Q: What does ML-r2SCAN + spin-orbit coupling give for SrYScO4 in Pnma, orthorhombic?
A: The CB spin-splitting coefficient α is 0.0000 eV Å.

Q: What does ML-r2SCAN + spin-orbit coupling give for Cs2NaGdF6 in Fm-3m, cubic?
A: The CB spin-splitting coefficient α is 0.0000 eV Å.

Task: estimate the ML-r2SCAN + spin-orbit coupling result for AuBr5 in Cmcm, orthorhombic.
Answer: CB spin-splitting coefficient α 0.0000 eV Å

Task: estimate the ML-r2SCAN + spin-orbit coupling result for BaCu2P2S6 in P-1, triclinic.
Answer: CB spin-splitting coefficient α 0.0000 eV Å

Q: What does ML-r2SCAN + spin-orbit coupling give for Cs2Cu2PtSe4 in Fmmm, orthorhombic?
A: The CB spin-splitting coefficient α is 0.0000 eV Å.

Task: estimate the ML-r2SCAN + spin-orbit coupling result for YUSe4 in C2/m.
Answer: CB spin-splitting coefficient α 0.0000 eV Å

Task: estimate the ML-r2SCAN + spin-orbit coupling result for CuAlGeS4 in I-4, tetragonal.
Answer: CB spin-splitting coefficient α 0.0592 eV Å

Task: estimate the ML-r2SCAN + spin-orbit coupling result for Cs2Mg3GeAs4 in C222, orthorhombic.
Answer: CB spin-splitting coefficient α 0.0927 eV Å

Task: estimate the ML-r2SCAN + spin-orbit coupling result for SrBiTaO6 in P-31c, trigonal.
Answer: CB spin-splitting coefficient α 0.0000 eV Å

Q: What does ML-r2SCAN + spin-orbit coupling give for Ag6ZnS4 in P42/nmc, tetragonal?
A: The CB spin-splitting coefficient α is 0.0000 eV Å.

Task: estimate the ML-r2SCAN + spin-orbit coupling result for KLi7Ca4O8 in P-1, triclinic.
Answer: CB spin-splitting coefficient α 0.0000 eV Å

Q: What does ML-r2SCAN + spin-orbit coupling give for C5H6Cl2HgI2N2 in P-1?
A: The CB spin-splitting coefficient α is 0.0000 eV Å.

Task: estimate the ML-r2SCAN + spin-orbit coupling result for Ga4Al2Te3S3 in Cm, monoclinic.
Answer: CB spin-splitting coefficient α 0.2512 eV Å

Q: What does ML-r2SCAN + spin-orbit coupling give for C12H12N4O4Mn in P-1, triclinic?
A: The CB spin-splitting coefficient α is 0.0000 eV Å.

Q: What does ML-r2SCAN + spin-orbit coupling give for LaInOTe2 in P4/nmm, tetragonal?
A: The CB spin-splitting coefficient α is 0.0000 eV Å.

Task: estimate the ML-r2SCAN + spin-orbit coupling result for Zn3SnGeF12 in Cm, monoclinic.
Answer: CB spin-splitting coefficient α 0.1113 eV Å

Q: What does ML-r2SCAN + spin-orbit coupling give for K2MgMo2O8 in R-3m?
A: The CB spin-splitting coefficient α is 0.0000 eV Å.

Task: estimate the ML-r2SCAN + spin-orbit coupling result for Cs2H2Se in C2/c, monoclinic.
Answer: CB spin-splitting coefficient α 0.0000 eV Å

Q: What does ML-r2SCAN + spin-orbit coupling give for BiCu2GaSe4 in I-42m, tetragonal?
A: The CB spin-splitting coefficient α is 1.1558 eV Å.

Task: estimate the ML-r2SCAN + spin-orbit coupling result for Fr2AgYBr6 in Fm-3m.
Answer: CB spin-splitting coefficient α 0.0000 eV Å

Q: What does ML-r2SCAN + spin-orbit coupling give for Ca2WO5 in C2/c, monoclinic?
A: The CB spin-splitting coefficient α is 0.0000 eV Å.

Q: What does ML-r2SCAN + spin-orbit coupling give for Si16H24CoRbO10 in R3?
A: The CB spin-splitting coefficient α is 0.0704 eV Å.

Task: estimate the ML-r2SCAN + spin-orbit coupling result for Y2CdO4 in C2/m.
Answer: CB spin-splitting coefficient α 0.0000 eV Å

Task: estimate the ML-r2SCAN + spin-orbit coupling result for SrAl2O4 in Fd-3m.
Answer: CB spin-splitting coefficient α 0.0000 eV Å